Learned estimates of DFT results for materials that may not exist (not calculations).

Crystal; Functional; Remark; Result
VFeSb(110) [F-43m]/MnSe(100) [Fm-3m] heterojunction; ML-r2SCAN+rVV10 with HSE06 band edges; -; valence band discontinuity ΔEv (positive if higher in VFeSb) 0.47 eV
BN(0001) [P6_3/mmc]/AlInAs2(112) [P-4m2] [zincblende (110)] heterojunction; ML-r2SCAN+rVV10 with HSE06 band edges; -; valence band discontinuity ΔEv (positive if higher in BN) -1.57 eV
C2221 BaNb2O6(001) on Fm-3m PbS(100); ML-r2SCAN+rVV10 with HSE06 band edges; -; valence band discontinuity ΔEv (positive if higher in BaNb2O6) -3.34 eV
SiC(110) [F-43m]/SiC2N4(110) [Pn-3m] heterojunction; ML-r2SCAN+rVV10 with HSE06 band edges; -; valence band discontinuity ΔEv (positive if higher in SiC) 1.01 eV
CdCl2(0001) [R-3m]/MoS2(0001) [P6_3/mmc] heterojunction; ML-r2SCAN+rVV10 with HSE06 band edges; -; valence band discontinuity ΔEv (positive if higher in CdCl2) -3.13 eV
Ba2ZnBi2(011) [Ibam]/CoCr2O4(100) [Fd-3m] heterojunction; ML-r2SCAN+rVV10 with HSE06 band edges; -; valence band discontinuity ΔEv (positive if higher in Ba2ZnBi2) 2.32 eV
PrOBr(001) [P4/nmm]/LaAlO3(100) [Pm-3m] heterojunction; ML-r2SCAN+rVV10 with HSE06 band edges; 4f levels left out; valence band discontinuity ΔEv (positive if higher in PrOBr) -1.60 eV
Mg3P2(110) [Ia-3]/Ca2Ge(001) [Pnma] heterojunction; ML-r2SCAN+rVV10 with HSE06 band edges; -; valence band discontinuity ΔEv (positive if higher in Mg3P2) -1.89 eV
Ba2PbO4(110) [I4/mmm]/BaHfN2(001) [P4/nmm] heterojunction; ML-r2SCAN+rVV10 with HSE06 band edges; -; valence band discontinuity ΔEv (positive if higher in Ba2PbO4) -2.02 eV
Ca2Ta2O7(100) [Fd-3m]/Ca2ZnN2(001) [I4/mmm] heterojunction; ML-r2SCAN+rVV10 with HSE06 band edges; -; valence band discontinuity ΔEv (positive if higher in Ca2Ta2O7) -1.65 eV
RbBr(100) [Fm-3m]/Cu2HgGeS4(103) [I-42m] heterojunction; ML-r2SCAN+rVV10 with HSE06 band edges; -; valence band discontinuity ΔEv (positive if higher in RbBr) -1.72 eV
Pmc21 AlInN2(110) [wurtzite (10-10)] on Fm-3m ZrO2(111); ML-r2SCAN+rVV10 with HSE06 band edges; -; valence band discontinuity ΔEv (positive if higher in AlInN2) 1.41 eV
LiI(110) [Fm-3m]/Sr2TiO4(001) [I4/mmm] heterojunction; ML-r2SCAN+rVV10 with HSE06 band edges; -; valence band discontinuity ΔEv (positive if higher in LiI) 0.74 eV
Pnna BiTaO4(010) on Fm-3m AgCl(110); ML-r2SCAN+rVV10 with HSE06 band edges; -; valence band discontinuity ΔEv (positive if higher in BiTaO4) -1.11 eV
Fm-3m Rb2O(111) on R-3m NiBr2(0001); ML-r2SCAN+rVV10 with HSE06 band edges; -; valence band discontinuity ΔEv (positive if higher in Rb2O) 1.55 eV
Pnma BiCuS2(001) on Pnma SrCaSi(100); ML-r2SCAN+rVV10 with HSE06 band edges; -; valence band discontinuity ΔEv (positive if higher in BiCuS2) -0.96 eV
BaS(100) [Fm-3m]/ZrO2(001) [P4_2/nmc] heterojunction; ML-r2SCAN+rVV10 with HSE06 band edges; -; valence band discontinuity ΔEv (positive if higher in BaS) 2.67 eV
F-43m AlSb(111)B on Pnma GeS(100); ML-r2SCAN+rVV10 with HSE06 band edges; -; valence band discontinuity ΔEv (positive if higher in AlSb) 0.63 eV
GdInO3(10-10) [P6_3cm]/TiPtSn(110) [F-43m] heterojunction; ML-r2SCAN+rVV10 with HSE06 band edges; 4f levels left out; valence band discontinuity ΔEv (positive if higher in GdInO3) -2.80 eV
KCl(100) [Fm-3m]/InP(110) [F-43m] heterojunction; ML-r2SCAN+rVV10 with HSE06 band edges; -; valence band discontinuity ΔEv (positive if higher in KCl) -2.92 eV
BaSiO3(001) [P2_12_12_1]/BaO(100) [Fm-3m] heterojunction, fit 2; ML-r2SCAN+rVV10 with HSE06 band edges; -; valence band discontinuity ΔEv (positive if higher in BaSiO3) -2.07 eV
Cs2HgO2(001) [I4/mmm]/InGaAs2(100) [P-4m2] [zincblende (110)] heterojunction, fit 2; ML-r2SCAN+rVV10 with HSE06 band edges; -; valence band discontinuity ΔEv (positive if higher in Cs2HgO2) 0.23 eV
C2/m CuNbO3(021) on R-3m RbDyO2(0001); ML-r2SCAN+rVV10 with HSE06 band edges; 4f levels left out; valence band discontinuity ΔEv (positive if higher in CuNbO3) -1.20 eV
NaCl(100) [Fm-3m]/AgScO2(01-12) [R-3m] heterojunction; ML-r2SCAN+rVV10 with HSE06 band edges; -; valence band discontinuity ΔEv (positive if higher in NaCl) -2.05 eV